These calculated values have been blurred a little, so none is exact

compound	symmetry	case	theory	remark	result
alpha-quartz silica	-	complex of nitrogen at the oxygen position and carbon at the oxygen position (NO–CO)	approximate DFT-HSE06	-	binding energy (positive if they attract) (C_O(+1) + N_O(0) → C_O–N_O(+1)) 4.19 eV
ferroelectric orthorhombic hafnium oxide	-	complex of lanthanum at the hafnium position and carbon at the oxygen position (LaHf–CO)	approximate DFT-HSE06	the host may rearrange around C_O–La_Hf(+5); C_O–La_Hf(+5) may not be converged	transition level below conduction band (+5/+1) 4.02 eV
α-alumina	-	complex of an interstitial hydrogen atom and zinc at the aluminum position (H(i)–Zn(Al))	approximate DFT-HSE06	-	binding energy (positive if they attract) (Fermi level at the valence band's top) 0.76 eV
Si (silicon)	-	complex of an interstitial carbon atom and a substitutional arsenic atom (C(i)–As(Si))	approximate DFT-HSE06	-	binding energy (positive if they attract) (As_Si(+1) + C_i(0) → As_Si–C_i(+1)) -0.01 eV
GaSb (gallium antimonide)	-	interstitial phosphorus diffusion, 1- charge state	approximate DFT-r2SCAN	The final single points moved r2SCAN's barrier by +0.25 eV, so it depends on the k-points, or on which electronic state a run finds	migration barrier (in all three dimensions) 0.58 eV
BN	P63/mmc	P migration by the interstitial mechanism, hexagonal, charge +1, unpaired electrons: 2	approximate DFT-r2SCAN	-	migration barrier (within the (0 0 1) plane) 0.25 eV
monoclinic gallium oxide	-	calcium at the gallium position (CaGa)	approximate DFT-HSE06	-	transition level above valence band (0/-1) 0.69 eV
InGaZnO4 (IGZO)	P2/m, no. 10	complex of silicon at the gallium position and lithium at the zinc position (SiGa–LiZn), long-range-ordered alloy	approximate DFT-HSE06	-	binding energy (positive if they attract) (Li_Zn(-1) + Si_Ga(+1) → Li_Zn–Si_Ga(0)) 0.28 eV
AlN (aluminum nitride)	-	complex of a nitrogen vacancy defect and scandium at the aluminum position (VN–ScAl)	approximate DFT-HSE06	-	binding energy (positive if they attract) (Sc_Al(0) + v_N(0) → Sc_Al–v_N(0)) 1.13 eV
monoclinic zirconia	P2_1/c, no. 14	complex of germanium at the zirconium position and germanium at the zirconium position (GeZr–GeZr)	approximate DFT-HSE06	-	binding energy (positive if they attract) (Ge_Zr(-2) + Ge_Zr(-2) → Ge_Zr–Ge_Zr(-4)) -0.14 eV
garnet YAG	Ia-3d, no. 230	interstitial chlorine diffusion, 1+ charge state	approximate DFT-r2SCAN	-	migration barrier (in all three dimensions) 1.2 eV
4H-silicon carbide	-	complex of germanium at the silicon position and beryllium at the silicon position (GeSi–BeSi)	approximate DFT-HSE06	-	binding energy (positive if they attract) (Be_Si(-1) + Ge_Si(0) → Be_Si–Ge_Si(-1)) 0.14 eV
wurtzite GaN	P63mc	Mg on Ga's site next to interstitial H	approximate DFT-HSE06	-	binding energy (positive if they attract) (between neutral defects) 3.84 eV
zircon-type ZrSiO4	-	complex of fluorine at the oxygen position and aluminum at the silicon position (FO–AlSi)	approximate DFT-HSE06	-	binding energy (positive if they attract) (Al_Si(0) + F_O(+1) → Al_Si–F_O(+1)) 0.52 eV
HfZrO4	Pc	Al on Zr's site next to Ga on Hf's site, an ordered alloy	approximate DFT-HSE06	-	binding energy (positive if they attract) (Fermi level at mid-gap) 0.32 eV
rutile SnO2	P42/mnm	vacancy of O next to a vacancy of Sn	approximate DFT-HSE06	v_O–v_Sn can rearrange into a lower defect; v_Sn can rearrange into a lower defect	binding energy (positive if they attract) (v_O(+2) + v_Sn(-3) → v_O–v_Sn(-1)) 4.13 eV
hafnon (hafnium silicate)	-	complex of nitrogen at the oxygen position and lanthanum at the hafnium position (NO–LaHf)	approximate DFT-HSE06	La_Hf–N_O(+1) has rearranged away from the named sites; the host may rearrange around La_Hf–N_O(+1)	transition level above valence band (+1/0) 1.48 eV
GaAs (gallium arsenide)	-	complex of silicon at the gallium position and oxygen at the arsenic position (SiGa–OAs)	approximate DFT-HSE06	O_As–Si_Ga(-2) has rearranged away from the named sites	transition level above valence band (0/-2) 1.12 eV
ZnO (zinc oxide)	-	complex of a zinc vacancy defect and aluminum at the zinc position (VZn–AlZn)	approximate DFT-HSE06	-	binding energy (positive if they attract) (Al_Zn(+1) + v_Zn(0) → Al_Zn–v_Zn(+1)) 0.29 eV